Estimates only: a machine-learned model predicted what each named method would give, and no value below is a calculation or measurement. Some random noise has been added.

We consider a vacancy decorated with four P on adjacent substitutional sites in Si after capturing interstitial S (remark: all defects neutral), for which the estimated HSE06 binding energy of the added interstitial is 1.58 eV.
For the binding energy (separated minus paired, all defects neutral) of the nearest-neighbour configuration of C at an interstitial site and a single As atom replacing Ge in germanium, estimated HSE06 yields 0.9 eV.
Going by estimated HSE06, the defect-pair binding energy for the first-neighbour pair formed by Sb substituting for Ge and the Mn interstitial in germanium (remark: all defects neutral) should be 0.43 eV.
This section concerns a complex of vanadium occupying one Si site and Cd on a host lattice site at nearest-neighbour separation in silicon, whose neutral binding energy (referenced to the two isolated neutral defects, positive if pairing is favoured) in estimated HSE06 is 0.7 eV.
In estimated HSE06, the defect-defect binding energy associated with Si (Fd-3m) containing Zn at a site normally held by Si and substitutional Mo on the Si site as nearest neighbours (remark: all defects neutral) is 0.60 eV.
For the nearest-neighbour configuration of the Cr interstitial and Br on the Si sublattice in SiGe (F-43m), we find the estimated HSE06 pair binding energy (neutral charge states, negative if unbound) to be about 1.4 eV.
Checked the estimated HSE06 trap binding energy (last interstitial only, all species neutral, positive if trapped) for one Ni atom in an interstitial position added to a vacancy decorated with three Mg on adjacent substitutional sites in Si (Fd-3m) and got 1.64 eV.
What does estimated HSE06 give for the pair binding energy (energy of the isolated neutral defects minus that of the neutral pair) of SiGe, ordered as zinc blende (the real alloy is random) containing interstitial Ru and the C_Si substitutional defect as nearest neighbours? 0.2 eV.
The estimated HSE06 result for the binding energy of the added interstitial of a single Cu interstitial held at a vacant site bordered by four As in substitutional positions in Si (remark: all defects neutral) is 2.94 eV.
